Crystal & Symmetry & Case & Theory & Remark & Result \\
\hline
Ge₀.₄₉Se₀.₃₅S₀.₁₆ glass & - & - & ML-DFT (r2SCAN) & a learned potential made the glass & static relative permittivity εr 19.1 \\
monoclinic Ac₄Sb₂P₃ & C2 & - & ML-r²SCAN+rVV10 & - & plasma frequency ωp 1.97 eV \\
Fe & I-43m & dilute Li solute & ML-DFT (r2SCAN) & - & solution energy referenced to the solute's elemental chemical potential 0.98 eV \\
interface of GaAs₁₋ₓSbₓ (x = 0.5) with InₓGa₁₋ₓAs (x = 0.8125) (substrate: InAs₀.₂₅P₀.₇₅(001)) & - & - & ML-HSE06+SOC & this method failed a lab check & valence-band edge of GaAs₀.₅Sb₀.₅ above that of In₀.₈₁₂₅Ga₀.₁₈₇₅As 0.33 eV \\
interface of In₀.₃₁₂₅Al₀.₃₇₅Ga₀.₃₁₂₅N with GaN (substrate: Al₀.₆₂₅Ga₀.₃₇₅N(101̄0)) & - & - & ML-HSE06+SOC & this method failed a lab check & conduction-band edge of GaN above that of In₀.₃₁₂₅Al₀.₃₇₅Ga₀.₃₁₂₅N 0.49 eV \\
amorphous Nb77Y23 oxynitride with 78% N & - & - & ML-r²SCAN+rVV10 & a learned potential made the glass & formation energy relative to the pure elements -1.77 eV per atom \\
Hf₀.₅₆Si₀.₂₅Ta₀.₁₉O₂.₀₉₅ glass & - & - & ML-r²SCAN with HSE06's shift & a learned potential made the glass; this method failed a lab check & estimated optical band gap (Tauc) 5.15 eV \\
amorphous Y58Si42 oxynitride with 11% N & - & - & an ML model of a learned potential & - & mass density 4.21 g/cm³ \\